Output of a DFT surrogate for real and hypothetical materials:

ML-r2SCAN+rVV10, against HSE06's band edges run on Zn₂Be₈PoTe₉ (Cm, monoclinic), H interstitial defect (Hᵢ) finished: trap depth of the deepest defect level, relative to the nearest band edge = 0.487 eV
ML-r2SCAN, against HSE06's band edges run on CaGa2O4 (Pnma), interstitial H finished: trap depth of the deepest defect level, relative to the nearest band edge = 0.52 eV
ML-r2SCAN, against HSE06's band edges run on BeCdSi₂As₄ (I4̄, tetragonal), substitutional Hf on the Si site (Hf_Si) finished: trap depth of the deepest defect level, relative to the nearest band edge = 0.398 eV
ML-r2SCAN, against HSE06's band edges run on ordered Mg₀.₅Zn₀.₅SiP₂ (I4̄, tetragonal), substitutional Sr on the Zn site (Sr_Zn) finished: trap depth of the deepest defect level, relative to the nearest band edge = 0.362 eV
ML-r2SCAN, against HSE06's band edges run on K2PdSi5S12 (I4/mcm), C on S's site finished: trap depth of the deepest defect level, relative to the nearest band edge = 1.16 eV
ML-r2SCAN, against HSE06's band edges run on thulium oxyorthosilicate (P2₁/c, monoclinic), Cu interstitial defect (Cuᵢ) (remark: 4f levels left out) finished: trap depth of the deepest defect level, relative to the nearest band edge = 1.93 eV
ML-r2SCAN, against HSE06's band edges run on LiMg₂AlTe₄ (I4̄2m, tetragonal), H interstitial defect (Hᵢ) finished: trap depth of the deepest defect level, relative to the nearest band edge = 1.41 eV
ML-r2SCAN, against HSE06's band edges run on Bi2Mo3O12 (P21/c), Zr on Bi's site finished: trap depth of the deepest defect level, relative to the nearest band edge = 0.80 eV
ML-r2SCAN, against HSE06's band edges run on yttrium pyrogermanate (Pc, monoclinic), P interstitial defect (Pᵢ) finished: trap depth of the deepest defect level, relative to the nearest band edge = 2.54 eV
ML-r2SCAN, against HSE06's band edges run on magnesium metasilicate (C2/c, monoclinic), H interstitial defect (Hᵢ) finished: trap depth of the deepest defect level, relative to the nearest band edge = 1.96 eV
ML-r2SCAN, against HSE06's band edges run on Gd3ScO6 (R-3), O on Sc's site finished: trap depth of the deepest defect level, relative to the nearest band edge = 2.06 eV
ML-r2SCAN+rVV10, against HSE06's band edges run on ordered Mg₀.₇₅Cd₀.₂₅Se (P4̄3m, cubic), substitutional Cu on the Cd site (Cu_Cd) finished: trap depth of the deepest defect level, relative to the nearest band edge = 1.38 eV